Surrogate-model predictions

Calculations on C incorporated on the O sublattice paired with Cr at an interstitial site in bixbyite In2O3 (Ia-3, No. 206) with ML-predicted HSE06 (remark: shallow levels aren't counted) yield a charge-state transition level (6+/8+) under the CBM of 1.89 eV.
Calculations on Ba incorporated on the Ga sublattice paired with Fe incorporated on the In sublattice in InGaZnO4 (indium gallium zinc oxide) (P2/m, No. 10) (chemically ordered alloy) with ML-estimated HSE06 (remark: shallow levels aren't counted) yield a charge-state transition level (0/1+) under the CBM of 2.2 eV.